Rough figures, taken from calculations and perturbed at random

We ran approximate DFT-HSE06 on Mg substituting for Hf complexed with S substituting for O in monoclinic hafnium oxide (space group P2<sub>1</sub>/c) and found that its binding energy of the complex (> 0 is attractive) for neutral defects is 3.45 eV.